Calculated results with some random noise added

| formula | space group | system | functional | remark | binding energy (positive if they attract) (N_O(-1) + v_O(0) → N_O–v_O(-1)) [eV] |
|---|---|---|---|---|---|
| o-HfO2 | Pca21 | N_O–V_O pair | approximate HSE | a level of N_O–v_O may be missing | 0.48 |